Estimates for ideal, clean interfaces

Calculations on hexagonal WC (10-10) covered by orthorhombic IrGe (001) with ML-r2SCAN+rVV10 yield an ideal work of separation (W_sep) of 3.12 J m-2.

With ML-r2SCAN+rVV10, we obtain for hexagonal MnTe (10-10) covered by hexagonal NbSi2 (10-11) (remark: this method failed a lab check: work of separation) an ideal work of separation (W_sep) of 1.27 J m-2.

With ML-r2SCAN+rVV10, we obtain for cubic Ir (110) covered by rutile IrO2 (110) an ideal work of separation (W_sep) of 2.84 J m-2.

With ML-r2SCAN+rVV10, we obtain for orthorhombic LaFeO3 (100) covered by bcc Mo (110) (remark: this method failed a lab check: work of separation) an ideal work of separation (W_sep) of 2.43 J m-2.

With ML-r2SCAN+rVV10, we obtain for rhombohedral Sb (0001) covered by hexagonal Pt2B (0001) an ideal work of separation (W_sep) of 1.67 J m-2.

Calculations on Pm-3m Cu3Au(100) on Pnma SrZrO3(101) with ML-r2SCAN+rVV10 (remark: this method failed a lab check: work of separation) yield an ideal work of separation (W_sep) of 1.47 J m-2.

Calculations on orthorhombic AgCuS (100) covered by orthorhombic YGe (001) with ML-r2SCAN+rVV10 (remark: this method failed a lab check: work of separation) yield an ideal work of separation (W_sep) of 1.75 J m-2.

With ML-r2SCAN+rVV10, we obtain for orthorhombic FeAl3Si2 (100) covered by TaN (11-20) [P-62m] an ideal work of separation (W_sep) of 2.17 J m-2.

With ML-r2SCAN+rVV10, we obtain for P4/mbm Nb3B2(100) on Immm LiC(101) (remark: this method failed a lab check: work of separation) an ideal work of separation (W_sep) of 1.69 J m-2.

Calculations on monoclinic HfSe3 (10-1) covered by tetragonal FeNi (100) with ML-r2SCAN+rVV10 (remark: this method failed a lab check: work of separation) yield an ideal work of separation (W_sep) of 2.46 J m-2.

Calculations on CsCl-type TbZn (100) covered by cubic NiMnSb (111) with ML-r2SCAN+rVV10 yield an ideal work of separation (W_sep) of 2.97 J m-2.